| Formula | Space group | Case | Method | Solution enthalpy referenced to the pure solute element [eV] |
|---|---|---|---|---|
| Bi (bismuth) | R-3m | dilute-limit Pt incorporation | ML-r2SCAN+rVV10 | 0.73 |
| α-chromium | - | dilute-limit Au incorporation | ML-DFT-r2SCAN | 1.01 |